Output of a DFT surrogate for possibly hypothetical materials

| compound | method | mass density [g/cc] |
|---|---|---|
| non-crystalline Si–Y–Mg–O–N (16 at.% Si, 12.4 at.% Y, 11.6 at.% Mg, 55.8 at.% O and 4.2 at.% N) | an ML model of a learned potential | 3.6 |
| non-crystalline Te26Ti4.8Mg3.8O65.4 | an ML model of a learned potential | 4.6 |
| amorphous Si54Sr37Ta9 oxide | an ML model of a learned potential | 3.7 |
| amorphous Mg44Si28Al28 oxide | an ML model of a learned potential | 2.7 |
| amorphous Sb58Y42 oxide | an ML model of a learned potential | 4.8 |
| amorphous Ge26Te34Ga8Se32 | an ML model of a learned potential | 4.9 |
| amorphous Si72La28 oxynitride with 11% N | an ML model of a learned potential | 3.6 |
| non-crystalline SiAsSbSe (atomic ratio Si:As:Sb:Se = 7:34:15:44) | an ML model of a learned potential | 4.4 |